Rough figures, taken from calculations and perturbed at random.

Here the metastable trap level E_t − E_v (2+/+) for N on O's site next to Ta on Hf's site in HfZrO4 (Pc, an ordered alloy) is given by approximate PBE0 as 2.1 eV.
In the approximate HSE description of a Mg dopant on a Hf site complexed with a Sn dopant on a Hf site (MgHf–SnHf) in monoclinic hafnium(IV) oxide, the metastable trap level E_t − E_v (0/−) is about 1.2 eV.
Method: approximate HSE; property: metastable trap level E_t − E_v (−/2−); structure: N on the O site complexed with N on the O site (NO–NO) in sinoite (disilicon dinitride oxide); value: 3.24 eV.
For S on N's site next to interstitial H in wurtzite GaN (P63mc), the metastable trap level E_t − E_v (+/0) expected from approximate r²SCAN is about 1.2 eV.
Next is Ga on Hf's site next to a vacancy of O in HfZrO4 (Pc, an ordered alloy), where approximate r²SCAN puts the metastable trap level E_t − E_v (0/−) at about 2.59 eV.
Our approximate r²SCAN estimate of the metastable trap level E_t − E_v (0/−) for As on N's site next to interstitial H in wurtzite GaN (P63mc) is about 1.7 eV.
According to approximate r²SCAN, the metastable trap level E_t − E_v (5+/4+) for a N dopant on an O site complexed with a Ta dopant on a Zr site (NO–TaZr) in m-zirconium(IV) oxide equals 0.42 eV.
Approximate r²SCAN puts the metastable trap level E_t − E_v (−/2−) for a N dopant on an O site complexed with a Si dopant on an Y site (NO–SiY) in cubic yttrium sesquioxide (Ia-3, #206) at about 4.03 eV.
The predicted metastable trap level E_t − E_v (0/−) for a F dopant on an O site (FO) in θ-aluminum(III) oxide (C2/m, #12), using approximate HSE, is about 5.8 eV.
For a C dopant on an O site complexed with a W dopant on a Hf site (CO–WHf) in hafnium zirconate (Pc, #7, ordered alloy structure), the metastable trap level E_t − E_v (+/0) at the approximate HSE level of theory is 2.10 eV.
Next is Sr on Hf's site next to interstitial H in HfO2 (Pca21) (remark: the host may rearrange around Sr_Hf–H_i(+1)), where approximate r²SCAN puts the metastable trap level E_t − E_v (+/0) at 0.64 eV.
The metastable trap level E_t − E_v (+/0) that approximate HSE assigns to interstitial H in CaF2 (Fm-3m) is about 6.03 eV.
What does approximate r²SCAN give for the metastable trap level E_t − E_v (+/0) of a C dopant on an O site (CO) in hexagonal lanthanum sesquioxide? about 2.06 eV.
For a Ga dopant on a Mg site complexed with a Ti dopant on a Mg site (GaMg–TiMg) in rock-salt magnesium monoxide, the approximate r²SCAN metastable trap level E_t − E_v (0/−) is 4.93 eV.
The approximate r²SCAN functional places the metastable trap level E_t − E_v (+/0) for F on O's site next to a vacancy of O in ZrSiO4 (I41/amd) at 4.79 eV.
Density functional theory with approximate r²SCAN puts the metastable trap level E_t − E_v (0/−) for P on Si's site next to Zr on Si's site in alpha-quartz SiO2 (P3221) (remark: the host may rearrange around P_Si–Zr_Si(-1)) at about 4.25 eV.
